Surrogate-model predictions for real and hypothetical materials (not simulated directly)

At the ML-r2SCAN level, K3CuCd2F9 (P-3m1, No. 164) shows a ΔH_f of -2.55 eV/atom. According to ML-r2SCAN+rVV10 with HSE06 band edges, a film of In(101) on Zr-terminated SrZrO3(101) has an n-type barrier height of 1.62 eV.